Estimated by a model fitted to DFT

I4/m Nb5Se4(100) on Fm-3m Li2S(111)
functional: estimated r2SCAN+rVV10
remark: this method failed a lab check: work of separation
W_sep: 0.2 J/m^2